Estimates, from a fitted model

ML-estimated work function [eV]
PbS₂Sr 4.0
Co₃Te₄ 4.9
H₅InN₂O₃Sn (space group Pm-3m) 4.7
TlBi₀.₁Sb₀.₉Te₂ 4.8
ScTe₂ (space group P6/mmm) 5.2
BeS₂Zn 5.3
Pr₁.₈Y₀.₂Zn₁₇ (space group R-3m) 4.0
nickel monocarbide 5.1
C₃GeTi₄ 4.0
La₀.₇Sr₀.₃B₆ 2.5
Cu₀.₇₅Co₀.₂₅ 4.7
Ho₀.₉Na₀.₁MnO₃ 4.7
Cu2HgBiSe4 (space group Pmn21) 5.4
La₂Sc (space group P6/mmm) 3.2
P₃.₄Sb₀.₆S₁₀ 5.3
Sc2FS 3.0
La₂.₇₂Ca₀.₂₈Pd₂O₇ 4.4
In₀.₁₅Al₀.₈₅ 4.1
FN 5.8
CuTa₃ 4.4
SeYb₆ 2.7
CoH2 5.0
Ba₀.₇₃Sr₀.₂₇TiO₃ 4.4
Mn₄Te₃ 4.3
Mn₃O₂ 3.9
TlBi₀.₃₉Sb₀.₆₁Te₂ 4.8
Bi₀.₅₉Sb₁.₄₁Se₁.₁₅Te₁.₈₅ 5.0
Ti3Te4 4.5
InCo2AgSe4 4.9
La₀.₄₃Sr₀.₅₇B₆ 2.6
C₂Ti₃ 3.8
Ag₃HSe (space group Pm-3m) 4.7